Estimates, from a fitted model

For each compound: ML-estimated stiffness coefficient C33 [GPa]; ML-estimated enthalpy of formation [eV/atom]; ML-estimated θ_D [kelvin]; ML-estimated melting point T_m [K]
Mg₀.₉₃Cd₀.₀₇CO₃ = 150 -2.3 649 1314
Sb0.02Bi0.98 (R-3m) = 39 0.00 120 537
Se₀.₂₆Re₀.₇₄O₂ = 270 -1.5 340 1347
Sr₂I₃F₅O = 65 -2.4 185 803
Mg₀.₉₇Ge₀.₀₃O₂H₂ = 50 -1.9 577 1004
RbZnNiCl5 = 33 -1.5 184 799
Ga0.95Al0.05AsO4 = 100 -1.8 333 1135
Ca(HSe)₂ = 26 -0.9 206 767